{"compound": "orthorhombic LaVSb₃", "space_group": "Pbcm", "method": "ML-r2SCAN meta-GGA", "remark": "without LO-TO splitting", "ω_max(Γ) [cm^-1]": 230}
{"compound": "triclinic Ag₁₃Al₂", "space_group": "P1̄", "method": "ML-r2SCAN meta-GGA", "remark": "without LO-TO splitting", "ω_max(Γ) [cm^-1]": 240}
{"compound": "rhombohedral ZnPbO₃", "space_group": "R3̄", "method": "ML-r2SCAN meta-GGA", "remark": "without LO-TO splitting", "ω_max(Γ) [cm^-1]": 564}
{"compound": "BiFe2InO6", "space_group": "R3", "method": "ML-r2SCAN+U", "remark": "without LO-TO splitting", "ω_max(Γ) [cm^-1]": 633}
{"compound": "orthorhombic YRhAg", "space_group": "Cmcm", "method": "ML-r2SCAN meta-GGA", "remark": "without LO-TO splitting", "ω_max(Γ) [cm^-1]": 198}
{"compound": "monoclinic NbTaO₅", "space_group": "Cc", "method": "ML-r2SCAN meta-GGA", "remark": "without LO-TO splitting", "ω_max(Γ) [cm^-1]": 956}
{"compound": "monoclinic Ca₆SSe₅", "space_group": "C2/m", "method": "ML-r2SCAN+rVV10", "remark": "without LO-TO splitting", "ω_max(Γ) [cm^-1]": 262}
{"compound": "Zn4O(AsO4)2", "space_group": "P21/c", "method": "ML-r2SCANh", "remark": "without LO-TO splitting", "ω_max(Γ) [cm^-1]": 924}
{"compound": "monoclinic La₂HfTiB₂O₈", "space_group": "Cc", "method": "ML-r2SCAN meta-GGA", "remark": "without LO-TO splitting", "ω_max(Γ) [cm^-1]": 1230}
{"compound": "perovskite YRuO₃", "method": "ML-r2SCAN meta-GGA", "remark": "without LO-TO splitting", "ω_max(Γ) [cm^-1]": 630}
{"compound": "NaLuSiO4", "space_group": "Pnma", "method": "ML-r2SCAN meta-GGA", "remark": "without LO-TO splitting", "ω_max(Γ) [cm^-1]": 1016}
{"compound": "trigonal Rb₂Y(HAsO₃)₂Cl", "space_group": "P3̄m1", "method": "ML-r2SCAN meta-GGA", "remark": "without LO-TO splitting", "ω_max(Γ) [cm^-1]": 2875}
{"compound": "orthorhombic SiTeSe", "space_group": "Pbam", "method": "ML-r2SCAN+rVV10", "remark": "without LO-TO splitting", "ω_max(Γ) [cm^-1]": 470}
{"compound": "tetragonal CsNbOTe", "space_group": "P4/nmm", "method": "ML-r2SCAN meta-GGA", "remark": "without LO-TO splitting", "ω_max(Γ) [cm^-1]": 551}
{"compound": "tetragonal MoGaAs", "space_group": "P4/nmm", "method": "ML-r2SCAN meta-GGA", "remark": "without LO-TO splitting", "ω_max(Γ) [cm^-1]": 295}
{"compound": "tetragonal CuFeSe₂", "space_group": "P4̄m2", "method": "ML-r2SCAN meta-GGA", "remark": "without LO-TO splitting", "ω_max(Γ) [cm^-1]": 254}
{"compound": "SrPtF6", "space_group": "P-31c", "method": "ML-r2SCAN0", "remark": "without LO-TO splitting", "ω_max(Γ) [cm^-1]": 652}
{"compound": "rhombohedral ZrV₆O₈", "space_group": "R3̄m", "method": "ML-r2SCANh", "remark": "without LO-TO splitting", "ω_max(Γ) [cm^-1]": 599}
{"compound": "rhombohedral Mg₂Sc₂TaTi₂Ga₃O₁₆", "space_group": "R3", "method": "ML-r2SCAN meta-GGA", "remark": "without LO-TO splitting", "ω_max(Γ) [cm^-1]": 772}
{"compound": "ZrHfO4", "space_group": "Cmmm", "method": "ML-r2SCAN meta-GGA", "remark": "without LO-TO splitting", "ω_max(Γ) [cm^-1]": 778}
{"compound": "tetragonal BaCaZn₂F₈", "space_group": "I4̄", "method": "ML-r2SCAN meta-GGA", "remark": "without LO-TO splitting", "ω_max(Γ) [cm^-1]": 472}
{"compound": "trirutile Cr₂MoO₆", "method": "ML-r2SCAN+U", "remark": "without LO-TO splitting", "ω_max(Γ) [cm^-1]": 818}
{"compound": "Ta4W3Cr", "space_group": "P-3m1", "method": "ML-r2SCAN meta-GGA", "remark": "without LO-TO splitting", "ω_max(Γ) [cm^-1]": 246}
{"compound": "trigonal BaSrAl₄O₈", "space_group": "P3̄1m", "method": "ML-r2SCAN meta-GGA", "remark": "without LO-TO splitting", "ω_max(Γ) [cm^-1]": 945}